formula & method & unrelaxed work of separation [J/m²] \\
\hline
ML phosphorene/Al(110) & ML-r²SCAN+rVV10 & 0.9 \\
ML WSSe (S side down)/Rh(111) & ML-r²SCAN+rVV10 & 1.4 \\